Machine-learning estimates, not calculations

K(110) on top of CdF₂(111) was studied in ML-r²SCAN+rVV10 (remark: this method failed a lab check: a work of adhesion's change between two substrates), where its work of separation W_sep equals 1.59 J/m^2.
Cr₅B₃(101) (I4/mcm)/Rh₂O₃(100) (Pbcn) was studied in ML-r²SCAN+rVV10 (remark: this method failed a lab check: work of separation), where its work of separation W_sep equals 3.97 J/m^2.